Machine-learning estimates, not calculations

Compound	Functional	Remark	Work of separation [J/m^2]
NiAl (110)/RbTmS₂ (101̄4) junction	estimated r²SCAN+rVV10	this method failed a lab check: work of separation	1
Pnma SrCaSn(100) on P63mc BeO(0001)B	estimated r²SCAN+rVV10	-	1.45
I4mm BaSrTi2O6(100) [perovskite (110)] on P21/c Ca3WO6(10-1)	estimated r²SCAN+rVV10	-	1.61
CaF₂ (111)/ThCu₂P₂ (0001) junction	estimated r²SCAN+rVV10	-	0.88